Estimates, from a fitted model

Table. ML-estimated Debye temperature [K].
Ca0.95Ba0.05S = 417
Na2SiSb = 238
LaNi2Ge1.9P0.1 = 306
GaSi2Mo5 = 517
Ge1.7Si0.3Mn (I4/mcm, tetragonal) = 415
BaCl4Ga12 = 235
LaO = 357
LaAl2Co2 (P4/nmm, tetragonal) = 361
Sr3Ta2S8 = 254
Mg6Zn5In0.9Ga0.1 = 311
Ba2Cu2Co(SeO)2 = 225
InAs0.41Sb0.59 = 220
Nb3Pb2 = 230
LaSn5Rh = 231
CdSiSb2 = 223
HoFe6Ir6 = 337
Ca5Ge6Pt6 = 256
Yb0.3Nd0.7 (Fm-3m, cubic) = 142
Au5ZnGe = 150
BaBe13 = 833
TiMoRu2 (Im-3m) = 386
Tl3Al = 93.2
TiNi2 = 440
Mn3Ge0.65Cu0.35N0.86 = 448
SrPd4Cd2 (I4/mmm, tetragonal) = 246
CaSi3Co = 467
LaGe4Pt9 = 217
Au5.024Si1.7528Al0.7512P0.472 = 164
Y2(CuRh)5 = 331
Zr4Cd2S = 254
Zr(TeO4)2 = 489
PdMnCuAl = 308